# Estimates from a network trained on simulations for materials that may not exist (not first-principles results)

Compound; Method; Remark; W_sep [J m⁻²]
Fm-3m KF(100) on F-43m BAs(110); ML-r2SCAN+rVV10; this method failed a lab check; 0.2
YGa2(10-11) on CoPt(001); ML-r2SCAN+rVV10; this method failed a lab check; 3.6
HoMg(100) on ZnSiN2(100), lattice match 2; ML-r2SCAN+rVV10; this method failed a lab check; 3.2
BaS3(001) on Te2O5(100); ML-r2SCAN+rVV10; this method failed a lab check; 1.0
GeSe(100) on Li2S(110), lattice match 2; ML-r2SCAN+rVV10; this method failed a lab check; 0.4
Fm-3m PbF2(111) on F-43m CdTe(110); ML-r2SCAN+rVV10; this method failed a lab check; 0.4
Ta2C(01-11) on Nb2O5(001); ML-r2SCAN+rVV10; this method failed a lab check; 2.3
Nb5Si3(100) on KErS2(0001); ML-r2SCAN+rVV10; this method failed a lab check; 0.8
Dy2O3(110) on cubic LaAlO3(100), lattice match 2; ML-r2SCAN+rVV10; this method failed a lab check; 2.6
R-3 ZnPdF6(01-12) on R-3m Ba3P2O8(0001); ML-r2SCAN+rVV10; this method failed a lab check; 0.4
AgInSe2(110) on body-centered cubic W(110); ML-r2SCAN+rVV10; this method failed a lab check; 2.5
Ba4As2O(001) on InNbO4(010); ML-r2SCAN+rVV10; this method failed a lab check; 1.1